Estimates, from a fitted model

For each compound: ML-estimated band-gap energy [electron volts]; ML-estimated bulk modulus [GPa]; ML-estimated Young's modulus E [GPa]
Na2ZrP2SO11: 5.68 55 82
GeS0.2Se0.8: 1.25 37.4 48.4
Cs2KYI6: 3.84 11.2 14.7
Sr2ZnOsO6: 0.93 163 117
CsZn4Te12Al5: 2.40 26.3 40.8
TlCuBr3: 1.60 15.4 20.2
K2Pt0.99Pd0.01Cl6: 2.11 15.9 20.5
Ho4S4Te3: 1.47 55 64
CoBr1.96Cl0.04H4O2: 3.63 22.3 30.5
Na0.03Li0.97LaSiS4: 3.77 45.7 57
B2S1.2O1.8: 5.02 11.7 22.9
NaNiClO4 (Pnma): 4.35 45.4 63
Sr3In2(PO4)4: 4.35 77 102
Cs0.75K2.25SiSe3: 3.06 17.8 22.9
NdNbFe2Se6: 0.56 57 72
MgSrZnN2: 2.17 99 156